Estimates, from a fitted model

# ML-estimated band gap [electron volts]; ML-estimated melting temperature T_m [K]; ML-estimated Debye temperature [K]; ML-estimated formation enthalpy [eV per atom]
Pb0.03Ca0.97F2: 9.78, 1638, 490, -4.18
Sm4S3N3O7: 3.69, 1471, 350, -2.35
TbBiAs2O8: 3.71, 1473, 370, -2.04
Cs3Te3Sb: 1.77, 905, 100, -0.95
MnC1.98O0.02S2N2: 4.24, 714, 250, -0.05
Ag4Pd2Pb3N3Cl11: 2.26, 618, 140, -0.54
Ba2As0.61Sb1.39S5: 1.80, 1142, 210, -1.26
SrZnSe2: 2.63, 1418, 250, -1.53
Yb2CoWO6: 1.45, 1891, 370, -2.73
Sr2NiN2: 1.13, 1568, 330, -0.70
Sb0.11Bi0.89SeI: 1.33, 799, 130, -0.35
LiSn0.08Sb3Pb0.92S6: 1.53, 861, 210, -0.48
Pr2MnCdO6 (space group P21/c): 1.93, 1841, 380, -2.77
F2: 6.13, 78.0, 160, -0.22
Cu2.7Ag0.3NO0.396: 1.31, 1136, 270, 0.11
CuC0.99N0.99Br0.01O0.99: 3.99, 587, 210, -0.30
DyGa3S6: 2.77, 1348, 290, -1.29
Cu0.2Ag1.8Se: 0.46, 1069, 160, -0.15
Mo0.9Ti0.1Se2: 1.26, 1450, 250, -0.79
BaDy5KO9: 4.96, 2332, 370, -3.57
KSnRb0.1Au0.9S3: 2.31, 899, 160, -0.71
Sr0.96Ba0.04Cu2O2: 3.31, 1540, 290, -1.58
K3Nb2AsS11: 2.06, 919, 220, -0.91
MgTi2(NbO5)2: 3.42, 1795, 590, -3.10
SrPdS3: 1.32, 1163, 250, -1.08
Ba2GeSe2.22S1.78 (space group P21/m): 2.62, 1442, 190, -1.65
Sr0.35Ca6.65H12Br2: 3.98, 1212, 430, -0.91
Ba3Nb3Bi5Se2O16: 1.97, 1377, 270, -2.21
La1.7Er0.3MnTiS6: 0.80, 1543, 300, -1.90
NaZnAlO3: 4.80, 1605, 480, -2.54
MnAlBr4: 4.37, 597, 140, -1.25
Li2BeSiS4: 4.42, 1381, 440, -1.26